According to ML-r2SCAN+rVV10, the PtCoO2(0001) [R-3m]/Fe2O3(10-11) [R-3c] interface has an interfacial dipole shift of -0.13 eV.

According to ML-HSE06, monoclinic C5H6N2OMo (space group P2_1/c, #14) has a predicted band gap with SOC of 3.28 eV.